Surrogate-model predictions

Pbcn Mo2C(101) on P63/mmc Pm(0001) / ML-estimated r2SCAN+rVV10 / ideal work of separation 3.5 J m-2
Pm-3m ZrRu(110) on Pm-3m NdZn(111) / ML-estimated r2SCAN+rVV10 / ideal work of separation 2.89 J m-2
Pm-3m NdZn(110) on P3121 GeO2(10-11) / ML-estimated r2SCAN+rVV10 (remark: this method failed a lab check: work of separation) / ideal work of separation 2.66 J m-2
cubic YPt3(110) on a tetragonal TiAl3(112) substrate / ML-estimated r2SCAN+rVV10 / ideal work of separation 4.61 J m-2
Sb(0001) on top of ZrO2(100) (polar orthorhombic hafnia type) / ML-estimated r2SCAN+rVV10 (remark: this method failed a lab check: a work of adhesion's change between two substrates) / ideal work of separation 0.36 J m-2
cubic Mo3Si(110) on a hexagonal Nb3Se4(10-10) substrate / ML-estimated r2SCAN+rVV10 / ideal work of separation 2.78 J m-2
P21/c XeF3(11-1) on Pnnm FeAs2(101) / ML-estimated r2SCAN+rVV10 / ideal work of separation 2.71 J m-2
hexagonal Zn(10-10) on a tetragonal LuVO4(100) substrate / ML-estimated r2SCAN+rVV10 (remark: this method failed a lab check: work of separation) / ideal work of separation 0.51 J m-2
orthorhombic Bi2O2S(021) on a rhombohedral Ba2PCl(0001) substrate / ML-estimated r2SCAN+rVV10 / ideal work of separation 0.33 J m-2
rhombohedral Bi4Se3(0001) on a tetragonal Cr5B3(112) substrate / ML-estimated r2SCAN+rVV10 / ideal work of separation 2.94 J m-2
rhombohedral CsICl2(10-11) on a half-Heusler DyNiSb(110) substrate / ML-estimated r2SCAN+rVV10 / ideal work of separation 1.63 J m-2
orthorhombic Pd3B(010) on an orthorhombic perovskite YScO3(110) substrate / ML-estimated r2SCAN+rVV10 (remark: this method failed a lab check: work of separation) / ideal work of separation 1.48 J m-2
body-centered cubic Mo(110) on a β-Mn-type Mo3Al2C(110) substrate / ML-estimated r2SCAN+rVV10 / ideal work of separation 4.47 J m-2
face-centered cubic Pt(111) on a hexagonal Zr(10-10) substrate / ML-estimated r2SCAN+rVV10 / ideal work of separation 5.73 J m-2
tetragonal Ba2ZnN2(101) on a B1 LiH(100) substrate / ML-estimated r2SCAN+rVV10 / ideal work of separation 0.45 J m-2
Pnma Co2Si(101) on I222 Ag2BaSnS4(100) / ML-estimated r2SCAN+rVV10 (remark: this method failed a lab check: work of separation) / ideal work of separation 2.06 J m-2